# Properties predicted by machine learning for materials that may not exist

When melt-quenched amorphous 73Ga₂O₃-27Al₂O₃ (mol%) is calculated with an ML model of a learned potential, the mass density is 3.96 g/cc.

We ran an ML model of a learned potential on melt-quenched amorphous 32.8Ta₂O₅–27.2Y₂O₃–40MgO (mol%) and found that its mass density is 6.07 g/cc.

We ran an ML model of a learned potential on melt-quenched amorphous Ge₄₁Si₇S₅₂ and found that its mass density is 3.20 g/cc.

When melt-quenched amorphous As₄₁Ga₃Se₅₆ is calculated with an ML model of a learned potential, the mass density is 4.30 g/cc.

When melt-quenched amorphous Si₀.₄₈Y₀.₃₆Ta₀.₁₆O₁.₆₂₉N₀.₁₈₁ is calculated with an ML model of a learned potential, the mass density is 4.46 g/cc.

We ran an ML model of a learned potential on amorphous Sr42Ta25Si18La15 oxide and found that its mass density is 5.36 g/cc.

We ran an ML model of a learned potential on melt-quenched amorphous Si₀.₇₄Y₀.₂₆O₁.₁₁₇N₀.₅₀₂ and found that its mass density is 3.34 g/cc.

We ran an ML model of a learned potential on melt-quenched amorphous As₂₄Sb₁₉S₅₇ and found that its mass density is 3.53 g/cc.

When melt-quenched amorphous 31.9Al₂O₃–30.3La₂O₃–31.9SiO₂–5.9Sc₂O₃ (mol%) is calculated with an ML model of a learned potential, the mass density is 4.31 g/cc.

We ran an ML model of a learned potential on melt-quenched amorphous Ge₄₁As₅₀Se₉ and found that its mass density is 4.83 g/cc.

We ran an ML model of a learned potential on amorphous Ga21As7S55Se17 and found that its mass density is 3.22 g/cc.

When melt-quenched amorphous Sb₁₅Ga₆Se₆₀Si₁₉ is calculated with an ML model of a learned potential, the mass density is 4.04 g/cc.

We ran an ML model of a learned potential on amorphous As93Sc7 oxynitride with 30% N and found that its mass density is 4.02 g/cc.

We ran an ML model of a learned potential on amorphous Al58Si30Mg12 oxide and found that its mass density is 2.68 g/cc.

When melt-quenched amorphous 34.2Al₂O₃–55SiO₂–10.7TiO₂ (mol%) is calculated with an ML model of a learned potential, the mass density is 2.57 g/cc.

We ran an ML model of a learned potential on melt-quenched amorphous Ge₁₅As₃₃S₂₃Se₂₉ and found that its mass density is 3.71 g/cc.

We ran an ML model of a learned potential on melt-quenched amorphous As₁₀Sc₄Te₈₆ and found that its mass density is 5.69 g/cc.

When melt-quenched amorphous Si₀.₈₂La₀.₁₈O₀.₉₅₅N₀.₆₃₇ is calculated with an ML model of a learned potential, the mass density is 3.48 g/cc.

We ran an ML model of a learned potential on melt-quenched amorphous Si₀.₅₂Y₀.₂₇Sr₀.₂₁O₁.₃₃N₀.₂₁₇ and found that its mass density is 3.75 g/cc.

We ran an ML model of a learned potential on melt-quenched amorphous As₁₅Ge₉Si₅Te₇₁ and found that its mass density is 5.26 g/cc.

When amorphous Sc74As26 oxynitride with 40% N is calculated with an ML model of a learned potential, the mass density is 4.10 g/cc.

We ran an ML model of a learned potential on amorphous Al45La42Si13 oxide and found that its mass density is 4.49 g/cc.

We ran an ML model of a learned potential on amorphous Ge40As10Sb7Te43 and found that its mass density is 5.41 g/cc.

We ran an ML model of a learned potential on melt-quenched amorphous Ge₆Si₉Te₇₄Se₁₁ and found that its mass density is 5.09 g/cc.

We ran an ML model of a learned potential on melt-quenched amorphous 36.1Al₂O₃–55.8SiO₂–8.2TiO₂ (mol%) and found that its mass density is 2.56 g/cc.

When melt-quenched amorphous 49.4SrO–35.6SiO₂–14.9Al₂O₃ (mol%) is calculated with an ML model of a learned potential, the mass density is 3.49 g/cc.

We ran an ML model of a learned potential on melt-quenched amorphous 43.1La₂O₃–40.4Ga₂O₃–16.5TiO₂ (mol%) and found that its mass density is 5.27 g/cc.

We ran an ML model of a learned potential on melt-quenched amorphous Ge₁₈S₆₂Se₂₀ and found that its mass density is 2.66 g/cc.

We ran an ML model of a learned potential on amorphous As17Sb69S14 and found that its mass density is 5.59 g/cc.

We ran an ML model of a learned potential on amorphous As65Se35 and found that its mass density is 4.36 g/cc.

When amorphous Mg51Y44Sb5 oxide is calculated with an ML model of a learned potential, the mass density is 4.21 g/cc.

We ran an ML model of a learned potential on amorphous Si56Y27Ti17 oxynitride with 31% N and found that its mass density is 3.62 g/cc.